formula & space group & functional & average electron effective mass [m_e] \\
\hline
tetragonal rubidium selenide (RbSe$_{3}$) & P$\bar{4}$2$_{1}$m & ML-r2SCAN+rVV10 & 0.81 \\